Surrogate-model predictions

estimated HSE06 predicts that Ru on C's site next to S on C's site in 4H-SiC in P63mc has a binding energy (positive if they attract) (Fermi level at the conduction band's bottom) of 0.72 eV. estimated HSE06 predicts that Cl_{O}-Al_{Ti} in anatase titanium(IV) oxide in No. 141 has a binding energy (positive if they attract) (Al_Ti(-1) + Cl_O(+7) → Al_Ti–Cl_O(+6)) of 1.59 eV. ML-predicted HSE06 predicts that O_{i}-Cu_{i} in alpha-aluminum(III) oxide has a binding energy (positive if they attract) (Fermi level at mid-gap) of 0.97 eV. ML-HSE06 predicts that Ni_{i}-W_{Hf} in o-hafnium(IV) oxide in No. 29 has a binding energy (positive if they attract) (W_Hf(-4) + Ni_i(-1) → W_Hf–Ni_i(-5)) of 0.94 eV. ML-HSE06 predicts that N_{i}-F_{As} in ZB gallium monoarsenide has a binding energy (positive if they attract) (between neutral defects) of 2.01 eV. ML-estimated HSE06 gives Sn_{Ga}-Sb_{In} in indium gallium zinc oxide (InGaZnO4) in No. 10 (ordered alloy structure) a binding energy (positive if they attract) (between neutral defects) of -0.62 eV. ML-HSE06 gives Mg_{Cd}-I_{Te} in zinc-blende cadmium(II) telluride a binding energy (positive if they attract) (between neutral defects) of 0.15 eV. surrogate HSE06 predicts that Va_{Ga}-Sr_{Ga} in β-gallium sesquioxide has a binding energy (positive if they attract) (Sr_Ga(-1) + v_Ga(+1) → Sr_Ga–v_Ga(0)) of 1.51 eV. surrogate HSE06 predicts that Zn_{i}-H_{i} in wurtzite zinc monoxide in No. 186 has a binding energy (positive if they attract) (H_i(+1) + Zn_i(+2) + 2 e⁻ → H_i–Zn_i(+1)) of -0.23 eV. ML-HSE06 gives Ge on B's site next to a vacancy of N in BN in F-43m a binding energy (positive if they attract) (Ge_B(-1) + v_N(-1) → Ge_B–v_N(-2)) of 6.57 eV. surrogate HSE06 gives Y_{Ga}-Y_{Ga} in zinc-blende gallium(III) antimonide a binding energy (positive if they attract) (between neutral defects) of -0.09 eV. ML-estimated HSE06 predicts that As on S's site next to a vacancy of S in 2H-MoS2 in P63/mmc has a binding energy (positive if they attract) (As_S(-1) + v_S(-1) → As_S–v_S(-2)) of -0.04 eV. estimated HSE06 gives Cu_{i}-Ga_{Hf} in hafnon (hafnium(IV) silicate) a binding energy (positive if they attract) (Fermi level at mid-gap) of 1.1 eV. estimated HSE06 predicts that Co_{i}-C_{Ge} in diamond-cubic germanium in No. 227 has a binding energy (positive if they attract) (C_Ge(0) + Co_i(+1) → C_Ge–Co_i(+1)) of -0.01 eV. ML-HSE06 gives N on P's site next to interstitial vanadium (V, which isn't a vacancy) in zinc-blende GaP in F-43m a binding energy (positive if they attract) (N_P(0) + vanadium_i(0) → N_P–vanadium_i(0)) of 0.51 eV. ML-HSE06 predicts that Na_{i}-Sn_{B} in cubic boron monoarsenide in No. 216 has a binding energy (positive if they attract) (between neutral defects) of 0.08 eV.